C2/m TaAs2(20-1) on Pm-3m ScRh3(111) by ML-r2SCAN+rVV10 (remark: this method failed a lab check) => work of separation per unit area 3.38 J/m^2